# Learned estimates of DFT results

When KBr (100) (Fm-3m)/CaO2 (001) (I4/mmm) is calculated with ML-r²SCAN+rVV10 with HSE06 band edges, the CBO (KBr relative to CaO2) is 0.2 eV.